Estimated by a model fitted to DFT

* pyrochlore Gd<sub>2</sub>Ti<sub>2</sub>O<sub>7</sub> (110) on a cubic Rb<sub>2</sub>TeCl<sub>6</sub> (110) substrate: surrogate r2SCAN+rVV10 ideal work of separation (W<sub>sep</sub>) 0.55 J/m2
* Ca-terminated orthorhombic perovskite-type CaSnO<sub>3</sub> (010) with a TiN (001) overlayer: surrogate r2SCAN+rVV10 (remark: this method failed a lab check: a work of adhesion's change between two substrates) separation work 1.39 J/m2
* hexagonal WC (10-11) on a cubic InSb (110) substrate: surrogate r2SCAN+rVV10 (remark: this method failed a lab check: work of separation) ideal work of separation (W<sub>sep</sub>) 1.95 J/m2
* fcc Cu (100) on a trigonal Cs<sub>2</sub>PtC<sub>2</sub> (11-20) substrate: surrogate r2SCAN+rVV10 (remark: this method failed a lab check: work of separation) ideal work of separation (W<sub>sep</sub>) 1.15 J/m2